Rough figures, taken from calculations and perturbed at random.

Our approximate r2SCAN meta-GGA estimate of the segregation energy (from the interior of GaAs) for interstitial F at the AlAs/GaAs(001) interface (0.78×10¹⁴ per cm²) is about -0.82 eV.
Turning to C in place of Ge or Si at the interface of Si0.75Ge0.25 on Si(001) (1.69×10¹⁴ per cm²) (remark: the alloy is an ordered stand-in), the approximate r2SCAN meta-GGA segregation energy (from the interior of Si0.75Ge0.25) amounts to -0.12 eV.
Approximate r2SCAN meta-GGA puts the migration barrier (along [0 1 0]) for vacancy-assisted diffusion of substitutional tin on gallium sites in β-Ga₂O₃ (C2/m, q=-2) (remark: r2SCAN's barrier changed by -0.33 eV from the smaller supercell to the larger, so it may not be converged in the cell's size) at 2.86 eV.
For a vertical germanium monohydride/lead iodide heterostructure of monolayers (remark: this method failed a lab check: barrier for holes), the approximate r²SCAN+rVV10 with HSE06 band edges hole barrier from the lower sheet into the upper is -1.8 eV.
Entry for Se migration by the vacancy mechanism in GaAs (F-43m, zinc-blende, on As's site, paired with a vacancy of As, charge -2): approximate r2SCAN meta-GGA top of the highest hop in which the guest moves = 2.97 eV.
The transition level above valence band (-1/-2) that approximate r2SCAN meta-GGA assigns to Ti on Si's site in β-Si3N4 (P63/m) is 4.79 eV.
Question: For Si on Zr's site next to Sr on Zr's site in monoclinic ZrO2 (P21/c), what is the binding energy (positive if they attract) (Si_Zr(0) + Sr_Zr(-2) → Si_Zr–Sr_Zr(-2)) in approximate PBE0? Answer: 1.0 eV.
Next is Ga in place of Ge or Si at the interface of Ge on Si(111) (1.95×10¹⁴ per cm²), where approximate r2SCAN meta-GGA puts the energy relative to the main interface site (in place of Si, in the sixth atomic layer of Si) at 0.47 eV.
As for Ta on Hf's site next to Y on Hf's site in HfO2 (Pca21) (remark: some electrons of Ta_Hf–Y_Hf(-6) may be the host's own; Ta_Hf–Y_Hf(-6) may not be converged; some electrons of Ta_Hf(-5) may be the host's own; Ta_Hf(-5) may not be converged), the binding energy (positive if they attract) (Fermi level at the conduction band's bottom) with approximate HSE06 hybrid DFT comes out at -0.31 eV.
The approximate HSE06 hybrid DFT binding energy (positive if they attract) (between neutral defects) for B on Si's site next to O on C's site in 4H-SiC (P63mc) is about 3.9 eV.
Estimated binding energy (positive if they attract) (S_O(+6) + Sc_Hf(-1) → S_O–Sc_Hf(+5)) for the S_{O}–Sc_{Hf} center in monoclinic HfO₂ (P2₁/c) (remark: S_O–Sc_Hf(+5) may not be converged; the host may rearrange around S_O(+6); S_O(+6) may not be converged; a level of S_O–Sc_Hf may be missing) (approximate PBE0): about 1.85 eV.
